Estimated by a model fitted to DFT

ML-predicted r2SCAN+rVV10 predicts that hexagonal NiAs(10-10) on an orthorhombic Sr2Nb2O7(010) substrate (remark: this method failed a lab check: work of separation) has a work of separation W_sep of 0.31 J/m^2.
ML-predicted r2SCAN+rVV10 gives a Sr(111) coating on La2SiO5(−101) (remark: this method failed a lab check: a work of adhesion's change between two substrates) a work of separation W_sep of 0.75 J/m^2.